Rough figures, taken from calculations and perturbed at random

Formula  Space group  Case  Method  Remark  Result
HfZrO4  Pc  N(O)–Sr(Hf) complex, an ordered alloy  approximate DFT-HSE06  -  ε(3-/1-) − Ev 3.26 eV
α-Al2O3  R-3c  Ti(Al)–Y(Al) complex  approximate DFT-HSE06  -  binding energy Eb (> 0 is attractive) for (Ti(Al)-Y(Al))^{1-} from Ti(Al)^{1-} + Y(Al)^{0} 0.28 eV
monoclinic HfO2  -  Lu(Hf)–Si(Hf) complex  approximate DFT-HSE06  the host may rearrange around Lu_Hf–Si_Hf(+1)  binding energy Eb (> 0 is attractive) for Fermi level at the host's own trapped hole's level 0.67 eV
4H-SiC  P63mc  Al(Si)–O(C) complex  approximate DFT-HSE06  -  binding energy Eb (> 0 is attractive) for Fermi level in the middle of the gap 1.69 eV
wurtzite AlN  -  Ga(Al)–S(N) complex  approximate DFT-HSE06  -  ε(0/1+) − Ev 5.08 eV